Machine-learning estimates, not calculations

crystal & system & functional & migration barrier [eV] \\
\hline
zinc-blende BAs & migration of the silicon interstitial, +4 charge state & surrogate r2SCAN & 2.53 \\
diamond-cubic C & diffusion of carbon-site zinc via carbon vacancies, +2 charge state & estimated r2SCAN & 6.71 \\